Surrogate-model predictions

Crystal, Method, Interfacial work of separation [J/m^2]
body-centered cubic V(100) deposited on cubic MgAg(100), ML-predicted r2SCAN+rVV10, 2.55